Approximate values from a learned model for possibly hypothetical materials

Compound  Functional  Remark  Work of interfacial separation [J m-2]
TaSe3 (001) [P21/m]/GeAsSe (001) [Pnna] interface  ML-r2SCAN+rVV10  this method failed a lab check  0.2
MoP2 (010) [Cmc21]/6H SiC (0001)B interface  ML-r2SCAN+rVV10  this method failed a lab check  2.7
MoP (10-11) [P-6m2]/Al4SiC4 (10-10) [P63mc] interface  ML-r2SCAN+rVV10  this method failed a lab check  2.8
TiSi2 (001) [Fddd]/LaMg3 (100) [Fm-3m] interface  ML-r2SCAN+rVV10  this method failed a lab check  2.2
Ta2GaC (0001) [P63/mmc]/TaP (001) [I41md] interface  ML-r2SCAN+rVV10  this method failed a lab check  5.7
GaS (0001) [P63/mmc]/BaSnF6 (11-20) [R-3] interface  ML-r2SCAN+rVV10  this method failed a lab check  0.2
MgF2 (101) [P42/mnm]/LaAlO3 (10-11) [R-3c] interface  ML-r2SCAN+rVV10  this method failed a lab check  1.3
MnPt (001) [P4/mmm]/CaS (100) [Fm-3m] interface  ML-r2SCAN+rVV10  this method failed a lab check  1.2
I4/m Ga2Te5(121) on F-43m VFeSb(100)  ML-r2SCAN+rVV10  this method failed a lab check  1.7
V (110) [Im-3m]/Na3As (0001) [P63/mmc] interface  ML-r2SCAN+rVV10  this method failed a lab check  1.1
Bi4Ge3O12 (100) [I-43d]/Si (100) [Fd-3m] interface, fit 4  ML-r2SCAN+rVV10  this method failed a lab check  2.0
Tm (10-10) [P63/mmc]/BaSnO3 (100) [Pm-3m] interface  ML-r2SCAN+rVV10  this method failed a lab check  4.6
Fm-3m Au(111) on Fm-3m Cu(111), fit 3  ML-r2SCAN+rVV10  this method failed a lab check  2.9
ScSi (001) [Cmcm]/GaAs (111)B [F-43m] interface  ML-r2SCAN+rVV10  this method failed a lab check  1.8
GdAlO3 (110) [Pnma]/TaRu (101) [P4/mmm] interface  ML-r2SCAN+rVV10  this method failed a lab check  2.6
BiCuS2 (100) [Pnma]/Mg2Sn (110) [Fm-3m] interface, fit 2  ML-r2SCAN+rVV10  this method failed a lab check  0.9
La4O4Se3 (110) [Amm2]/ZnO (11-20) [P63mc] interface  ML-r2SCAN+rVV10  this method failed a lab check  1.2
LiZn (111) [Fd-3m]/ScAlO3 (110) [Pnma] interface  ML-r2SCAN+rVV10  this method failed a lab check  1.3
Pm-3m HfRu(110) on Fm-3m CaS(100)  ML-r2SCAN+rVV10  this method failed a lab check  1.3
Ag2SeO4 (001) [Fddd]/PtS (101) [P42/mmc] interface  ML-r2SCAN+rVV10  this method failed a lab check  1.0
CaCrO4 (100) [I41/amd]/MoSe2 (0001) [P63/mmc] interface  ML-r2SCAN+rVV10  this method failed a lab check  0.3
Pt2B (0001) [P63/mmc]/MgTiO3 (0001) [R-3] interface  ML-r2SCAN+rVV10  this method failed a lab check  1.1
InI (001) [Cmcm]/BeSe (111)A [F-43m] interface  ML-r2SCAN+rVV10  this method failed a lab check  0.6
Nb (100) [Im-3m]/Sr2NI (10-14) [R-3m] interface  ML-r2SCAN+rVV10  this method failed a lab check  1.3
AgInS2 (101) [I-42d]/HfO2 (001) [Pbca] interface  ML-r2SCAN+rVV10  this method failed a lab check  0.8
TiAlN2 (001) [P4/mmm] [rock salt (100)]/PbBrF (001) [P4/nmm] interface  ML-r2SCAN+rVV10  this method failed a lab check  0.7
Fm-3m Au(100) on R-3c Cr2O3(01-12)  ML-r2SCAN+rVV10  this method failed a lab check  1.2
R-3m Sb(01-15) on Pm-3m FeNi3(111)  ML-r2SCAN+rVV10  this method failed a lab check  1.9
TlSe (211) [I4/mcm]/B6As (01-12) [R-3m] interface  ML-r2SCAN+rVV10  this method failed a lab check  1.8
Na2S5 (011) [Pnma]/TaC (100) [Fm-3m] interface  ML-r2SCAN+rVV10  this method failed a lab check  0.7
ZrSi2 (010) [Cmcm]/PdSe2 (001) [Pbca] interface  ML-r2SCAN+rVV10  this method failed a lab check  2.0
P42/nmc HgI2(001) on F-43m BAs(110)  ML-r2SCAN+rVV10  this method failed a lab check  0.2